Neural-network predictions for real and hypothetical materials:

ML-r²SCAN run on a-Ge0.07P0.56Te0.11S0.26 (remark: a learned potential made the glass) finished: low-frequency dielectric constant = 11
ML-r²SCAN run on a-Al0.62La0.38O1.5 (remark: a learned potential made the glass) finished: low-frequency dielectric constant = 15
ML-r²SCAN run on a-BMgOxNy (B:Mg = 96:4, O:N = 75:25) (remark: a learned potential made the glass) finished: low-frequency dielectric constant = 4.2
ML-r²SCAN run on a-Al0.54Cu0.4H0.06 (density 2.334 g/cm³) (remark: a learned potential made the glass) finished: low-frequency dielectric constant = 15